Crystal	Space group	Theory	Result
Ta₄ZnB₃Mo₃	#12	ML-r2SCAN	cohesive energy 6.77 eV/atom
PbC₁₀N₂H₈Br₂	#12	ML-r2SCAN	wavenumber of the most intense infrared band 1434 cm⁻¹